Estimates for ideal, clean interfaces

film of Fm3̄m NdTe(100) on I4₁/a BaMoO₄(001)
functional: ML-estimated r2SCAN+rVV10
remark: this method failed a lab check: work of separation
work of separation W_sep: 0.66 J m⁻²

Imm2 Cu2GeTe3(010) on P63/mmc SrAgP(10-14)
functional: ML-estimated r2SCAN+rVV10
remark: this method failed a lab check: work of separation
work of separation W_sep: 1.25 J m⁻²

Cmcm Hf3AlN(010) on P41212 SiO2(101)
functional: ML-estimated r2SCAN+rVV10
remark: this method failed a lab check: work of separation
work of separation W_sep: 2.8 J m⁻²

film of P6/mmm ThIr₅(101̄0) on I4/mmm Ca₄As₂O(101)
functional: ML-estimated r2SCAN+rVV10
remark: this method failed a lab check: work of separation
work of separation W_sep: 2.17 J m⁻²

Fm-3m CoSi2(111) on Pnna SnWO4(010)
functional: ML-estimated r2SCAN+rVV10
remark: this method failed a lab check: work of separation
work of separation W_sep: 0.53 J m⁻²

film of Pm3̄n V₃Sn(100) on Pm3̄m ZrRu(100)
functional: ML-estimated r2SCAN+rVV10
work of separation W_sep: 4.59 J m⁻²

film of I4̄2m Ag₂BaGeS₄(110) on R3̄m Ba₂PCl(0001)
functional: ML-estimated r2SCAN+rVV10
work of separation W_sep: 0.72 J m⁻²

P42/mnm RuO2(101) on Cmcm YSi(010)
functional: ML-estimated r2SCAN+rVV10
work of separation W_sep: 3.11 J m⁻²

Pt3Sn(111) on RhSi(001) (FeSi structure)
functional: ML-estimated r2SCAN+rVV10
remark: this method has passed no lab check, and failed one on pairs that react
work of separation W_sep: 2.76 J m⁻²

film of P6₃/mmc La(0001) on Pm3̄m NdB₆(111)
functional: ML-estimated r2SCAN+rVV10
work of separation W_sep: 2.13 J m⁻²

film of Pm3̄m YAg(100) on Aea2 Si₂CN₄(100)
functional: ML-estimated r2SCAN+rVV10
remark: this method failed a lab check: work of separation
work of separation W_sep: 2.32 J m⁻²

film of P6₃/mmc TaS₂(0001) on Fdd2 Au₂O₃(100)
functional: ML-estimated r2SCAN+rVV10
remark: this method failed a lab check: work of separation
work of separation W_sep: 0.44 J m⁻²

film of I4₁/amd Mo₂N(100) on Fm3̄m Ni(100)
functional: ML-estimated r2SCAN+rVV10
work of separation W_sep: 3.87 J m⁻²

film of Amm2 KNbO₃(100) on Fm3̄m HgF₂(110)
functional: ML-estimated r2SCAN+rVV10
work of separation W_sep: 0.75 J m⁻²

film of Pm3̄m TiTc(100) on R3̄c Ni₃C(101̄4)
functional: ML-estimated r2SCAN+rVV10
work of separation W_sep: 4.51 J m⁻²

NiAl(110)/LaOCl(001)
functional: ML-estimated r2SCAN+rVV10
remark: this method failed a lab check: a work of adhesion's change between two substrates
work of separation W_sep: 0.31 J m⁻²